ML estimates for possibly hypothetical materials (not calculations):

Zn2SiS4 (I-42m, #121), antisite sulfur on the zinc sublattice (SZn) by ML-r2SCAN+rVV10 with HSE06 band edges (remark: further charges may be stable) -> (0/−) defect level above the top of the valence band 2.09 eV
Fe2O2S (P-3m1, #164), antisite sulfur on the oxygen sublattice (SO) by ML-r2SCAN with HSE06 band edges (remark: further charges may be stable) -> (0/−) defect level above the top of the valence band 1.80 eV
GeAs2Se4 (Cm, #8), aluminum dopant on a germanium site (AlGe) by ML-DD-RSH-CAM (remark: further charges may be stable) -> (0/−) defect level above the top of the valence band 0.33 eV
V2CdBi2O11 (P-31m, #162), silver dopant on a cadmium site (Ag_Cd) by ML-DD-RSH-CAM (remark: further charges may be stable) -> (0/−) defect level above the top of the valence band 2.55 eV
SrTiO2(TeO3) (P-1, #2), vacancy on the strontium sublattice (VSr) by ML-HSE06 (remark: further charges may be stable) -> (0/−) defect level above the top of the valence band 0.89 eV
Cd2ZnTeSe2 (P3m1, #156), vacancy on the selenium sublattice (VSe) by ML-r2SCAN with HSE06 band edges (remark: further charges may be stable) -> (0/−) defect level above the top of the valence band 1.31 eV
Be3WN4 (Pmn21, #31), nitrogen self-interstitial (N_i) by ML-r2SCAN with HSE06 band edges (remark: further charges may be stable) -> (0/−) defect level above the top of the valence band 2.53 eV
LiCu2VS4 (P-42m, #111), indium dopant on a copper site (In_Cu) by ML-DD-RSH-CAM (remark: further charges may be stable) -> (0/−) defect level above the top of the valence band 2.38 eV
Sr2CaAs2 (Ibam, #72), cobalt dopant on a calcium site (CoCa) by ML-r2SCAN with HSE06 band edges (remark: further charges may be stable) -> (0/−) defect level above the top of the valence band 1.08 eV
Mg4Se3S (Pmn21, #31), nitrogen dopant on a sulfur site (NS) by ML-HSE06 (remark: further charges may be stable) -> (0/−) defect level above the top of the valence band 0.87 eV
WMoS4 (Amm2, #38), tantalum dopant on a molybdenum site (TaMo) by ML-HSE06 (remark: further charges may be stable) -> (0/−) defect level above the top of the valence band 0.08 eV
Mg2CdS3 (C2/m, #12), vacancy on the sulfur sublattice (VS) by ML-HSE06 (remark: further charges may be stable) -> (0/−) defect level above the top of the valence band 2.85 eV
Cr2SeS2 (Immm, #71), sulfur self-interstitial (S_i) by ML-r2SCAN with HSE06 band edges (remark: further charges may be stable) -> (0/−) defect level above the top of the valence band 1.44 eV
LiCuAl2S4 (Cmc21, #36), nitrogen dopant on a sulfur site (NS) by ML-r2SCAN with HSE06 band edges (remark: further charges may be stable) -> (0/−) defect level above the top of the valence band 1.13 eV
MgGe2O5 (P-1), Li on Mg's site by ML-r2SCAN with HSE06 band edges (remark: further charges may be stable) -> (0/−) defect level above the top of the valence band 1.47 eV
Cu8SiS6 (Pmn21, #31), vacancy on the sulfur sublattice (VS) by ML-HSE06 (remark: further charges may be stable) -> (0/−) defect level above the top of the valence band 1.55 eV